Machine-learning estimates.

Task: estimate the ML-r²SCAN result for Ni2O [Pn-3m].
Answer: V/N 11 Å^3/atom

Q: What does ML-r²SCAN give for SrSi2O5 [Cmce]?
A: The ionic permittivity is 9.

Task: estimate the ML-r²SCAN result for Sc2Co21B6 (scandium cobalt boride) [Fm-3m].
Answer: logarithmic volume derivative of the magnetic moment 1.3

Task: estimate the ML-r²SCAN result for La2FeSn [P4/mmm].
Answer: degree of spin polarisation at the Fermi energy -23 %

Q: What does ML-r²SCAN give for SrLa3Co2As4P2 [I4/mmm]?
A: The unscreened intraband plasma energy is 3.0 eV.

Q: What does ML-r2SCAN+rVV10 give for Ni3GeF [Pm-3m]?
A: The magnetization is 0.03 T.

Task: estimate the ML-r²SCAN result for Ca2NaIrO6 [P21/c].
Answer: Poisson coefficient 0.29

Task: estimate the ML-r2SCAN with HSE06 band edges result for a tantalum-for-cadmium substitution (TaCd) in CdGeP2 [I-42d] (under the most favorable growth conditions for the defect) (remark: further charges may be stable).
Answer: formation energy E_f of the defect with charge +1 for a Fermi level at the top of the valence band 1.7 eV